ML estimates for materials that may not exist (not first-principles results):

Task: estimate the ML-r²SCAN result for Sc₄BiAsS₂ (#10).
Answer: R(550 nm) 36.7 %